Learned estimates of DFT results for real and hypothetical materials (not calculations).

[ML-r²SCAN+rVV10] hexagonal AuSn(0001)/orthorhombic SrY2O4(100) (remark: this method failed a lab check): ideal work of separation (W_sep) = 0.97 J m-2
[ML-r²SCANh] Be7CsHf7N16P (space group P1, No. 1): estimated Eg = 3.17 eV
[ML-HSE06 + SOC] InGaP (In fraction 0.4375)/InAlP (In fraction 0.375) heterojunction, coherently strained to (110)-oriented GaAs (remark: this method failed a lab check): electron barrier from In0.4375Ga0.5625P into In0.375Al0.625P = -0.08 eV
[ML-r²SCAN+rVV10] cubic NiAl(110)/tetragonal CuInS2(101) (remark: this method failed a lab check): ideal work of separation (W_sep) = 1.32 J m-2
[ML-r2SCAN] CaN2Th (space group I4_1/amd, No. 141): K0 = 130 GPa
[ML-r2SCAN] RbTaO3 (space group Amm2) (remark: without LO-TO splitting): ω_max(Γ) = 673 cm^-1
[ML-r2SCAN] MoNi4 on β-Ga2O3(001): interfacial energy per unit area (γ_int) = 2.15 J m-2
[ML-HSE06 + SOC] Cd0.3125Mg0.6875S/Al0.125Ga0.875As on Ge(110) (remark: this method failed a lab check): electron barrier from Cd0.3125Mg0.6875S into Al0.125Ga0.875As = 0.03 eV
[ML-r2SCAN] amorphous Cr72Al20Zn8 oxide (remark: a learned potential made the glass): zero-frequency dielectric constant = 9.8
[ML-HSE06 + SOC] InAlAs (In fraction 0.25)/Cd0.4375Mg0.5625S0.625Se0.375 heterojunction, coherently strained to (001)-oriented GaAs (remark: this method failed a lab check): hole barrier from In0.25Al0.75As into Cd0.4375Mg0.5625S0.625Se0.375 = 1.41 eV
[ML-HSE06] HfO2 (space group P2_1/c, No. 14), Lu substitutional on Hf (remark: further charges may be stable): acceptor level (0/−1) above Ev = 0.51 eV
[ML-r2SCAN] Zr2Ni2Cu (space group Immm), (105) surface: surface energy σ = 1.95 J m-2
[ML-r²SCAN with hybrid band edges] a-Al0.5Zr0.5O0.39N0.91 on GaN (remark: a learned potential made the glass; this method failed a lab check): electron barrier from GaN into Al0.5Zr0.5O0.39N0.91 = 0.61 eV
[ML-r²SCAN+rVV10 with HSE06 band edges] BiInS3 (space group P2_1/m, No. 11), Mg substitutional on In, at the chemical potential limit most favorable to the defect (remark: further charges may be stable): defect formation energy E^f for a mid-gap Fermi level = 0.32 eV
[ML-r²SCAN with HSE06 band edges] wurtzite-derived Mg2N3P, Al substitutional on Mg (remark: further charges may be stable): donor level (+1/0) above Ev = 4.45 eV
[ML-r2SCAN] (La2O3)0.478(Sc2O3)0.261(SrO)0.261 glass (remark: a learned potential made the glass): ΔE_form = -3.32 eV/atom